A machine-learned model estimated all of the following values to approximate the stated functional; they are not calculations or measurements. Some random noise has been added.

If you need the work of separation for the interface between Sn(100) and Ta-terminated ε-Fe2N-structured Ta2N(0001) containing 5.8 oxygen atoms per square nanometre (remark: this method has passed no lab check, and failed one on pairs that react), surrogate r²SCAN+rVV10 gives about 1.3 J/m^2.
Going by surrogate r2SCAN, the impurity-modified work of separation for the AgMg(110)/rutile-structured IrO2(100) junction incorporating carbon at a coverage of 3/4 ML (remark: not checked against measurements) should be 2.24 J/m^2.
Entry for a film of Ru(0001) on rock salt-structured SrO(110) with a sheet density of 6.2e14 carbon atoms per cm² at the interface (remark: this method failed a lab check: a work of adhesion's change between two substrates): surrogate r²SCAN+rVV10 relaxed work of separation (cost per unit area of detaching the film, with the impurity on the more favourable face) = 2.0 J/m^2.
The short answer is that the surrogate r2SCAN relaxed work of separation for Mo(110) deposited over 9.5 hydrogen atoms per square nanometre on rock salt-structured LiF(001) (remark: not checked against measurements) is 0.04 J/m^2.
The value we adopt for the surrogate r²SCAN+rVV10 impurity-modified work of separation of Ta-terminated 211 MAX-structured Ta2AlC(0001) covered first with 8.2 atoms of phosphorus per square nanometre and then with Pb(111) (remark: this method has passed no lab check, and failed one on pairs that react) is about 1.0 J/m^2.
We report the surrogate r²SCAN+rVV10 relaxed work of separation (impurity left on the energetically preferred surface) for CoAl(110) deposited over an amount of oxygen equivalent to 0.44 ML on Hf-terminated aluminium diboride-structured HfB2(0001) (remark: this method has passed no lab check, and failed one on pairs that react) as 1.21 J/m^2.
For a film of Bi(0001) on TaN-terminated TaN(10-11) (tungsten carbide type) with a sheet density of 6.9e14 oxygen atoms per cm² at the interface (remark: not checked against measurements), the surrogate r2SCAN interfacial work of separation is 0.1 J/m^2.
When Nb(110) in contact with ilmenite-structured MgTiO3(10-14) across an interface containing a sheet density of 1.1e15 hydrogen atoms per cm² (remark: this method failed a lab check: a work of adhesion's change between two substrates) is treated with surrogate r²SCAN+rVV10, the relaxed film-substrate work of separation is about 1.42 J/m^2.
Within the surrogate r²SCAN+rVV10 approximation, the film-substrate work of separation (including relaxation, with the impurity remaining on the surface where it is more stable) for Fe(110) bonded to rutile-structured ZnF2(110) with chlorine at an areal density of 4.8 nm^-2 in between (remark: this method failed a lab check: a work of adhesion's change between two substrates) takes the value about 0.5 J/m^2.
System: RuAl(110) on Re-terminated rhenium diboride-structured ReB2(0001) with oxygen at 2.9 atoms per nm² between them (remark: this method has passed no lab check, and failed one on pairs that react); functional: surrogate r²SCAN+rVV10; relaxed separation energy per unit area: 3.8 J/m^2.
Turning to the Ga(010)/TiO2(110) (rutile type) interface after the addition of a sheet density of 1.3e15 oxygen atoms per cm² (remark: not checked against measurements), the surrogate r2SCAN relaxed work of separation amounts to 1.40 J/m^2.
The surrogate r²SCAN+rVV10 data give the relaxed work of separation (impurity left on the energetically preferred surface) for molybdenum disilicide-structured WSi2(110) covered first with 5.7e14 atoms/cm² of hydrogen and then with Pb(001) (remark: this method has passed no lab check, and failed one on pairs that react) as 1.0 J/m^2.
At the surrogate r2SCAN level, the relaxed work of separation for Rh(111)/delafossite-structured PtCoO2(01-12) with 11.6 sulfur atoms per square nanometre between film and substrate (remark: not checked against measurements) is 0.3 J/m^2.
The surrogate r²SCAN+rVV10 value of the film-substrate work of separation (including relaxation, with the impurity remaining on the surface where it is more stable) for Ag(111)/TiSi2(001) (C49 type) with phosphorus at 8.4 atoms per nm² between film and substrate (remark: this method has passed no lab check, and failed one on pairs that react) is 1.39 J/m^2.
Applied to the Pd(001)/HfO2(210) (polar orthorhombic hafnia type) boundary decorated with 13.1 atoms/nm² of carbon (remark: not checked against measurements), surrogate r2SCAN gives the work of adhesion (energy per area to part the interface into relaxed surfaces, leaving the impurity where the energy is lower) as 0.91 J/m^2.
The work of separation after relaxation obtained with surrogate r²SCAN+rVV10 for the Al(001)/rock salt-structured HfC(110) junction incorporating 1.2e15 atoms/cm² of titanium (remark: this method has passed no lab check, and failed one on pairs that react) is about 4.0 J/m^2.
